ML-r²SCAN+rVV10 predicts that glassy 83.7HfO2–16.3Y2O3 (mol%) (remark: a learned potential made the glass) has a volumetric mass density of 8.35 g cm⁻³.
ML-r²SCAN+rVV10 with HSE06 band edges gives Ru(0001) on top of CdF2(111) (fluorite structure) a Schottky barrier Φn of 0.63 eV.
ML-r²SCAN+rVV10 gives 1L-PdS2/NbS2 an unrelaxed interfacial cleavage energy of 0.31 J/m2.
ML-DFT-r2SCAN gives triclinic Ag13Ru2 in P-1 a plasma frequency of 4.17 eV.
ML-DFT-HSE06 predicts that magnesium incorporated on the neptunium sublattice in rhombohedral NpZn3As3 in R-3 (remark: further charges may be stable) has a charge-state transition level (0/-) referenced to the VBM of 0.06 eV.
ML-DFT-r2SCAN predicts that hexagonal Rb2TcH9 in P-62m has a predicted band gap of 5.20 eV.
ML-r²SCAN with HSE06's shift predicts that glassy Ge17S51W32 (remark: a learned potential made the glass; this method failed a lab check) has a predicted Tauc bandgap Eg of 2.05 eV.
ML-DFT-HSE06 predicts that amorphous Ge85Mg15 oxide (remark: a learned potential made the glass) has a predicted electronic band gap taking tail states into account of 4.50 eV.
ML-DFT-r2SCAN gives orthorhombic Y3CuAl4 in Pmmn a formation energy per atom of -0.48 eV/atom.
ML-r²SCAN+rVV10 with HSE06 band edges gives Cu(001) on top of Bi2O3(−101) (bismite structure) a Schottky barrier Φn of 1.40 eV.
ML-r²SCAN+rVV10 gives the (001) surface plane of tetragonal CsRbSe in P4/nmm an IP of 2.80 eV.
ML-r²SCAN+rVV10 with HSE06 band edges predicts that the Li3N(10-10) (P6/mmm)/CaMg2N2(0001) (P-3m1) heterojunction has a VBO (Li3N relative to CaMg2N2) of -0.21 eV.